{"compound": "RuTa/a-SiO2 interface", "method": "ML-r²SCAN", "remark": "a learned potential made the glass", "unrelaxed work of separation [J/m2]": 1.72}
{"compound": "C12H21NO2", "space_group": "P-1", "system": "(001) facet", "method": "ML-r²SCAN", "valence band maximum below the vacuum level [eV]": 4.78}
{"compound": "InS(010) (Pnnm) grown on SiO2(10-10) (P3221)", "method": "ML-r2SCAN+rVV10 with HSE06 band edges", "hole barrier from InS into SiO2 [eV]": 3.25}
{"compound": "R-3m PdCoO2(01-15) on Fd-3m LaRu2(111), fit 2", "method": "ML-r2SCAN+rVV10", "remark": "this method failed a lab check", "work of separation per unit area [J/m2]": 3.43}
{"compound": "Au4RhMg5", "space_group": "P4/mmm", "method": "ML-r²SCAN", "modulus of rigidity [GPa]": 36.8}
{"compound": "Pb2TeO5", "space_group": "C2/c", "system": "(10-1) facet", "method": "ML-r2SCAN+rVV10", "valence band maximum below the vacuum level [eV]": 5.80}
{"compound": "PtGa2 on ZnO(10-10)", "method": "ML-r²SCAN", "interfacial energy [J/m2]": 0.94}
{"compound": "1L-SnSe on an Au(100) electrode", "method": "ML-r2SCAN+rVV10 with HSE06 band edges", "remark": "this method failed a lab check", "electron injection barrier [eV]": 0.85}
{"compound": "Sr4Ti2AgSbW", "space_group": "Pmm2", "method": "ML-r²SCAN", "bulk modulus B0 [GPa]": 36.3}
{"compound": "junction between Zn0.6875Cd0.3125Se and In0.25Al0.5625Ga0.1875As0.875Sb0.125, pseudomorphic on Zn0.75Cd0.25Se(001)", "method": "ML-HSE06+SOC", "remark": "this method failed a lab check", "hole barrier from Zn0.6875Cd0.3125Se into In0.25Al0.5625Ga0.1875As0.875Sb0.125 [eV]": -0.83}
{"compound": "Mg35NdB72", "space_group": "P6/mmm", "system": "(10-13) facet", "method": "ML-r²SCAN", "work function φ [eV]": 3.81}
{"compound": "CaTiP2O8", "space_group": "C2/m", "method": "ML-r2SCAN+U", "average electron effective mass [mₑ]": 3.5}
{"compound": "InPa3F16", "space_group": "P21/c", "method": "ML-r2SCAN and r2SCAN+rVV10", "static relative permittivity": 12.0}
{"compound": "TiNRuMn", "space_group": "Cm", "method": "ML-r²SCAN", "predicted band-gap energy [eV]": 0.00}
{"compound": "a-Te54In19S15Se12", "method": "ML-r2SCAN+rVV10", "remark": "a learned potential made the glass", "Young's modulus (Y) [GPa]": 23.5}
{"compound": "amorphous Ni66Nb23W11 alloy", "method": "ML-r²SCAN", "remark": "a learned potential made the glass", "ΔEf [eV per atom]": -0.02}